ML-r²SCAN predicts that Cd2Pa2ZrSr3O12 [P-1] (remark: without LO-TO splitting) has a highest zone-center phonon frequency of 734 cm-1. ML-r2SCAN+rVV10 predicts that a-B96Hf4 (2.103 g/cm3) (remark: a learned potential made the glass) has a Young's modulus of 258 GPa. ML-r2SCAN+rVV10 predicts that CsMgBr3 [P63/mmc] has a hole mass of 1.79 m_e. ML-r2SCAN+rVV10 with HSE06 band edges predicts that Re(0001) in contact with Si3N4(10−10) (α-silicon nitride type) has an electron barrier of 3.90 eV. ML-r2SCAN+U on a learned potential's paths gives Mg migration by the vacancy mechanism in Gd2MgCrO7 [P2/c] (charge: 2, path: the easiest) a migration barrier of 1.79 eV. ML-r²SCAN predicts that the (010) facet of strontium cobaltite (SrCoO3) [C2221] has an ionization energy of 4.25 eV. ML-r2SCAN+rVV10 predicts that BP(110) [F-43m] grown on ScVO4(101) [I41/amd] (remark: this method failed a lab check) has a work of separation of 0.78 J/m². ML-r2SCAN+rVV10 with HSE06 band edges gives Fe substituting for Zr (FeZr) in Sn2ZrSe4 [Pbam] (remark: further charges may be stable) a transition level above valence band (+1/0) of 0.01 eV. ML-r2SCAN with HSE06 band edges predicts that interstitial P (P_i) in Al18GaIn17P36 [Pm] (remark: further charges may be stable) has a transition level above valence band (0/-1) of 1.26 eV. ML-r²SCAN predicts that the (001) facet of orthorhombic europium manganite has a surface energy of 1.21 J/m2. ML-r²SCAN gives the (0001) surface of MnFe4Se8 [P63/mmc] a work function of 5.18 eV. ML-r²SCAN predicts that Mn3La on amorphous Al2O3 (remark: a learned potential made the glass) has a unrelaxed work of separation of 2.35 J/m². ML-r2SCAN with HSE06's shift predicts that amorphous Fe91Al9 oxide (remark: a learned potential made the glass; this method failed a lab check) has a predicted Tauc gap of 3.81 eV. ML-r²SCAN gives Mg2K3SbS6 [C2/m] a hole mass of 1.65 m_e. ML-r²SCAN gives PbSb4Te7 [P-3m1] a mean electron effective mass of 0.202 m_e. ML-r²SCAN gives Sc2WO6 [P21/c] (remark: without LO-TO splitting) a highest zone-center phonon frequency of 861 cm-1.